Estimated by a model fitted to DFT

a Sr2Ge (100) (Pnma)/MgTe2 (100) (Pa-3) stack was studied in ML-predicted r2SCAN+rVV10, where its ideal work of separation equals 2.23 J/m².